Throughout this document, values are a machine-learned model's estimates of what the named functional would produce, not calculations or measurements. Some random noise has been added.

Checked the ML-hybrid DFT (HSE06) binding energy (positive if they attract) (between neutral defects) for Ge on Si's site next to Zr on Si's site in beta-Si3N4 (P63/m) and got 0.84 eV.
For an Au substitutional on Zr paired with a Mn interstitial defect in zircon-type ZrSiO4, we find the ML-hybrid DFT (HSE06) binding energy for neutral pair from neutral constituents (energy cost of separating the pair) to be about 5.3 eV.
ML-hybrid DFT (HSE06) predicts the association energy (energy cost of separating the pair) for neutral defects for H at an interstitial site next to a missing Se atom in ZnSe to be about 2.7 eV.
In the case of the Se_N–Co_i complex in wurtzite aluminium nitride (P63mc), the binding energy (positive if they attract) (between neutral defects) from ML-hybrid DFT (HSE06) is 0.2 eV.
System: a Ni–N defect pair (Ni_Al–N_i) in rhombohedral perovskite lanthanum aluminate; functional: ML-hybrid DFT (HSE06); binding energy E_b for neutral pair from neutral constituents (energy released on pairing): about 1.4 eV.
Using ML-hybrid DFT (HSE06), we find that the Eb for neutral defects (positive means attraction) for a P–Pt defect pair (PB–PtB) in zinc-blende BN is 1.1 eV.
Checked the ML-hybrid DFT (HSE06) binding energy (> 0 is attractive) for neutral pair from neutral constituents for a vacancy of Si next to vanadium on Si's site in Si2N2O (Cmc21) and got 5.60 eV.
The short answer is that the ML-hybrid DFT (HSE06) complex binding energy (positive if bound) for neutral pair from neutral constituents for the Ba_{Ga}–F_{N} pair in GaN is 3.9 eV.
With exchange and correlation described by ML-hybrid DFT (HSE06), the E_b (neutral defects, positive if bound) for nickel in an interstitial position neighboring an oxygen self-interstitial (Ni_i–O_i) in rhombohedral LaAlO3 (R-3c, #167) is 2.56 eV.
For antimony incorporated on the aluminum sublattice next to manganese incorporated on the lanthanum sublattice in rhombohedral AlLaO3, ML-hybrid DFT (HSE06) gives the E_bind for neutral defects (isolated defects minus complex) as 1.30 eV.
Note that the ML-hybrid DFT (HSE06) pairing energy (neutral defects, energy released on pairing) for beryllium on the germanium site neighboring manganese on the germanium site (BeGe–MnGe) in α-quartz GeO2 (P3121) is 3.2 eV.
The pairing energy (neutral pair from neutral constituents, isolated defects minus complex) that ML-hybrid DFT (HSE06) assigns to Bi on O's site next to interstitial Ru in Cu2O (Pn-3m) is 1.97 eV.
ML-hybrid DFT (HSE06) | a hydrogen interstitial defect neighboring a zirconium interstitial defect in 2H-tungsten(IV) sulfide | complex binding energy (neutral defects, isolated defects minus complex) | about 1.08 eV
What does ML-hybrid DFT (HSE06) give for the complex binding energy (energy cost of separating the pair) for neutral pair from neutral constituents of a Ge–Mg defect pair (Ge_Zr–Mg_Si) in zircon (ZrSiO4)? 0.77 eV.
In the case of Te substituting for O next to an interstitial Cl atom in rutile TiO2, the binding energy (positive if they attract) (between neutral defects) from ML-hybrid DFT (HSE06) is 1.3 eV.
The defect binding energy (pair and separate parts all uncharged, positive means bound) obtained with ML-hybrid DFT (HSE06) for monolayer molybdenum disulfide containing one Cl atom adsorbed on the sheet and Nb at a site normally held by Mo as nearest neighbours is 0.7 eV.
The ML-hybrid DFT (HSE06) functional places the binding energy (positive if they attract) (between neutral defects) for Sb on O's site next to interstitial F in α-quartz SiO2 (P3221) at 2.4 eV.
Evaluating the binding energy for neutral defects (positive if bound) for a missing F atom complexed with F-site Br in cubic calcium fluoride with ML-hybrid DFT (HSE06) gives 0.3 eV.
